Machine-learning estimates, not calculations

[ML-estimated HSE06] wurtzite BeO (P63mc), F on O's site next to Hf on Be's site: complex binding energy for F_O (q = +1) + Hf_Be (q = +2) → (F_O-Hf_Be) (q = +3) (energy cost of separating the pair) = -1.44 eV
[estimated HSE06] monoclinic ordered Hf0.5Zr0.5O2 (Pc, no. 7), Lu_Hf–Sc_Hf center, ordered alloy: complex binding energy for Lu_Hf (q = -1) + Sc_Hf (q = -1) → (Lu_Hf-Sc_Hf) (q = -2) (energy cost of separating the pair) = -0.16 eV
[ML-HSE06] monoclinic O2Zr (P2_1/c, no. 14), Ni_i–O_i center: complex binding energy for Ni_i (q = +2) + O_i (q = -2) → (Ni_i-O_i) (q = 0) (energy cost of separating the pair) = 1.4 eV
[surrogate HSE06] diamond-cubic Ge, Al_Ge–Be_i center: complex binding energy for neutral defects (energy cost of separating the pair) = 0.89 eV
[surrogate HSE06] 2H-S2W (P6_3/mmc, no. 194), Al_W–B_W center: complex binding energy for neutral defects (energy cost of separating the pair) = 0.6 eV
[ML-predicted HSE06] alpha-quartz O2Si (P3_221, no. 154), interstitial potassium adjacent to interstitial vanadium: complex binding energy for K_i (q = +1) + vanadium_i (q = 0) → (K_i-vanadium_i) (q = +1) (energy cost of separating the pair) = 0.51 eV
[ML-predicted HSE06] zinc-blende AlAs, Mn_i–Na_i center: complex binding energy for Mn_i (q = 0) + Na_i (q = +1) → (Mn_i-Na_i) (q = +1) (energy cost of separating the pair) = 0.18 eV
[ML-predicted HSE06] zinc-blende GaP, As_Ga–N_i center: complex binding energy for As_Ga (q = +1) + N_i (q = 0) → (As_Ga-N_i) (q = +1) (energy cost of separating the pair) = 1.36 eV